{"formula": "boron carbide (B₄C)", "sg": "R3̄m", "xc": "ML-r2SCAN", "static dielectric constant": 8.4}
{"formula": "AgCu₂NbSe₄", "sg": "I4/m", "xc": "ML-r2SCAN and r2SCAN+rVV10", "static dielectric constant": 7.2}
{"formula": "RbCuCdSe₂", "sg": "Cmme", "xc": "ML-r2SCAN+rVV10", "static dielectric constant": 9.5}
{"formula": "ordered Ba₁.₅Ca₀.₅CuO₃", "sg": "Cm", "xc": "ML-r2SCAN and HSE06", "static dielectric constant": 14.4}
{"formula": "post-perovskite calcium stannate", "xc": "ML-r2SCAN", "static dielectric constant": 13.0}
{"formula": "LiSr₂TcN₄", "sg": "P2₁/m", "xc": "ML-r2SCAN", "static dielectric constant": 13.5}
{"formula": "Sb2OC2", "sg": "Cmc21", "xc": "ML-r2SCAN and r2SCAN+rVV10", "static dielectric constant": 10.8}
{"formula": "C₁₀H₈O₄N₆", "sg": "P1̄", "xc": "ML-r2SCAN", "static dielectric constant": 4.36}
{"formula": "Na₄Zn₆Ga₃Sb₃Se₈", "sg": "P1̄", "xc": "ML-r2SCAN and r2SCAN+rVV10", "static dielectric constant": 14.1}
{"formula": "Li2Mg4FeCo2HgS10", "sg": "P1", "xc": "ML-r2SCAN", "static dielectric constant": 9.2}
{"formula": "Ca7Cu8NiO16", "sg": "Pmm2", "xc": "ML-r2SCAN", "static dielectric constant": 15.8}
{"formula": "CaLaHfSbO₆", "sg": "P1", "xc": "ML-r2SCAN+U, with HSE06's ε∞", "static dielectric constant": 30.3}
{"formula": "CrSn₂Sb₂H₁₄F₂", "sg": "P2₁", "xc": "ML-r2SCAN", "static dielectric constant": 7.1}
{"formula": "Na2GeAs2", "sg": "Ibam", "xc": "ML-r2SCAN and r2SCAN+rVV10", "static dielectric constant": 14.0}
{"formula": "TlPbCuGeO₄", "sg": "P2₁/c", "xc": "ML-r2SCAN+U, with HSE06's ε∞", "static dielectric constant": 15.5}
{"formula": "KInS2", "sg": "Cmc21", "xc": "ML-r2SCAN and r2SCAN+rVV10", "static dielectric constant": 9.2}
{"formula": "SrZr2Sc2TiS10", "sg": "P2/c", "xc": "ML-r2SCAN and r2SCAN+rVV10", "static dielectric constant": 29.1}
{"formula": "dysprosium oxytelluride (Dy₂O₂Te)", "sg": "I4/mmm", "xc": "ML-r2SCAN", "static dielectric constant": 23.5}
{"formula": "Ba₈Hf₈O₂₃(O₂)", "sg": "Pmmm", "xc": "ML-r2SCAN", "static dielectric constant": 42.3}
{"formula": "Ba₃Al₂O₅Te", "sg": "P2₁3", "xc": "ML-r2SCAN and HSE06", "static dielectric constant": 13.2}
{"formula": "BaAg₂Se₂", "sg": "Pnma", "xc": "ML-r2SCAN", "static dielectric constant": 17.0}
{"formula": "yttrium titanium tantalate (YTiTaO₆)", "sg": "Pna2₁", "xc": "ML-HSE06", "static dielectric constant": 36.7}
{"formula": "AgSe", "sg": "P2/c", "xc": "ML-r2SCAN and r2SCAN+rVV10", "static dielectric constant": 19.9}
{"formula": "BaMgThTiO₆", "sg": "Pc", "xc": "ML-r2SCAN", "static dielectric constant": 34.4}
{"formula": "Li2BeSnS4", "sg": "I-42m", "xc": "ML-r2SCAN+rVV10", "static dielectric constant": 7.6}
{"formula": "BaCaCuF₇", "sg": "P2₁/c", "xc": "ML-r2SCAN", "static dielectric constant": 9.0}
{"formula": "Ta₂V₆In₂Sn₂O₁₉", "sg": "P2", "xc": "ML-r2SCAN", "static dielectric constant": 30.7}
{"formula": "lanthanum(III) telluride (La₂Te₃)", "sg": "C2/m", "xc": "ML-r2SCAN and r2SCAN+rVV10", "static dielectric constant": 17.7}
{"formula": "HgZn4Te5", "sg": "R3m", "xc": "ML-r2SCAN", "static dielectric constant": 12.2}
{"formula": "silver orthovanadate (Ag₃VO₄)", "sg": "R3m", "xc": "ML-r2SCAN", "static dielectric constant": 10.5}
{"formula": "Na₂HgPdF₆", "sg": "P1", "xc": "ML-r2SCAN", "static dielectric constant": 6.7}
{"formula": "BaHfWO₆", "sg": "Cmmm", "xc": "ML-r2SCAN+U and HSE06", "static dielectric constant": 27.3}